Estimates from a network trained on simulations (not calculations)

| Crystal | Symmetry | Functional | Result |
|---|---|---|---|
| BaGeF6 (01-12) [R-3m] on a Ge4As2Te7 (0001) [R-3m] substrate | - | ML-r²SCAN+rVV10 | shortest distance across the interface 3.11 Å |
| YAc2IrO6 | P-1 | ML-DFT-r2SCAN | bandwidth of the spin-wave dispersion 12.4 meV |
| V6Fe3Sb6Rh3Au10 | P-1 | ML-DFT-r2SCAN | spectral width of the indefinite-permittivity range 0.000 eV |
| PtZn5VMg7Y | Pmmn | ML-DFT-r2SCAN | reflectance at 650 nm 68.0 % |
| scheelite-type yttrium phosphate | - | ML-DFT-r2SCAN | elastic stiffness constant C44 78.9 GPa |
| MnMg2SeO8 | P2/m | ML-r²SCAN+U | estimated Eg (with SOC) 1.28 eV |
| KTaB2O6 | R-3 | ML-DFT-HSE06 | theoretical density 4.22 g cm⁻³ |
| Bi7Zr26As2 | I4/mmm | ML-DFT-r2SCAN | mean vibrational frequency 132 cm^-1 |
| SnFeMg | Cmcm | ML-DFT-r2SCAN | Young modulus 92 GPa |
| Tb3Ru4Si12 | Cmce | ML-DFT-r2SCAN | CIE L* 75.5 |
| Sc6CPb2 | Fm-3m | ML-DFT-r2SCAN | ε′(633 nm) 5.4 |
| InAu2Pd3 | P4/mmm | ML-DFT-r2SCAN | bulk modulus divided by modulus of rigidity 4.29 |
| C19H15FPa2O | P-1 | ML-r²SCAN+rVV10 | energy separation ΔE to the next valence band 0.073 eV |
| Ni6Y6P17 | I-43m | ML-DFT-r2SCAN | Debye characteristic temperature from the first moment of the phonon spectrum 489 K |
| WMo2Fe15Ti18 | Immm | ML-DFT-r2SCAN | volume scaling exponent of the magnetic moment 5.84 |
| Cu2SnF8 | I222 | ML-r²SCAN shifted to the HSE06 gap | refractive index at 589 nm 1.51 |